Surrogate-model predictions

surrogate r2SCAN+rVV10 predicts that monoclinic BaBiO3(010) on TiO2(110) [P42/mnm] has an ideal work of separation (W_sep) of 1.09 J/m².
surrogate r2SCAN+rVV10 gives I4/mmm ZrH2(101) on Fm-3m SrO(100) (remark: this method failed a lab check: work of separation) an ideal work of separation (W_sep) of 0.52 J/m².
surrogate r2SCAN+rVV10 predicts that orthorhombic LaYO3(001) on cubic InAs(110) has an ideal work of separation (W_sep) of 1.31 J/m².
surrogate r2SCAN+rVV10 gives trigonal CaZn2As2(0001) on rhombohedral RbNdO2(0001) an ideal work of separation (W_sep) of 0.42 J/m².